README: all listed values are machine-learned estimates of what the stated method would give and should not be cited as calculations or measurements. Some random noise has been added.

Checked the estimated HSE06 defect-pair binding energy for a single Cu interstitial directly beside one C atom in place of a host Ge atom in SiGe, ordered as zinc blende (the real alloy is random) (remark: all defects neutral) and got 0.06 eV.
We report the estimated HSE06 pair dissociation energy (energy needed to split the neutral pair into isolated neutral defects) for the nearest-neighbour configuration of Zn at an interstitial site and vanadium at an interstitial site in GeO2 (P3121) as about 1.04 eV.
Next is In(101) deposited over 13.5 N atoms per square nanometre on Ta-ended aluminium diboride-type TaB2(0001) (remark: this method has passed no lab check, and failed one on pairs that react), where estimated r2SCAN+rVV10 puts the film-substrate work of separation (including relaxation, with the impurity remaining on the surface where it is more stable) at 1.30 J/m².
For a system consisting of CoAl(110) on TiSi2(001) (C54 structure) with H at a dose of 3.8e14 cm^-2 between them (remark: not checked against measurements), the estimated r2SCAN work of separation after relaxation is 2.7 J/m².
Within estimated r2SCAN+rVV10, the relaxed work of separation (impurity left on the energetically preferred surface) for the Ir(111)-on-rutile-type OsO2(110) interface carrying 1.2e15 atoms/cm² of B (remark: this method has passed no lab check, and failed one on pairs that react) comes to about 3.6 J/m2.
Estimated relaxed film-substrate work of separation for NiAl(110) deposited over 5.2 B atoms per square nanometre on olivine-type BeAl2O4(100) (remark: not checked against measurements) (estimated r2SCAN): 1.1 J/m².
This section concerns CoAl(110) bonded to rock salt-type MgO(001) with 1.1e15 atoms/cm² of Cl in between (remark: this method failed a lab check: a work of adhesion's change between two substrates), whose work of separation after relaxation in estimated r2SCAN+rVV10 is 0.6 J/m2.
For the total binding energy (energy released on assembling the neutral cluster from isolated neutral defects) of the dopant-decorated vacancy ZnPV in Si, estimated HSE06 yields 3.48 eV.
With the estimated HSE06 functional, the pair binding energy (energy of the isolated neutral defects minus that of the neutral pair) for an extra F atom between lattice sites and the Zr interstitial in adjacent positions in the 4H-SiC lattice works out to 3.30 eV.
Note that the estimated r2SCAN segregation energy (dopant energy at the best interface site minus that inside the semiconductor) for Al at an interstitial site where V3Ge meets SiGe(110) (remark: an idealized interface) is -2.7 eV.
For an interstitial Cu atom in the first coordination shell of W substituting for Si in silicon (remark: all defects neutral), the pairwise binding energy expected from estimated HSE06 is 1.75 eV.
The entry for the nearest-neighbour configuration of Te occupying one O site and Be occupying one Y site in bixbyite Y2O3 records the estimated HSE06 pairing energy (isolated neutral defects minus neutral pair, positive if bound) as 2.8 eV.
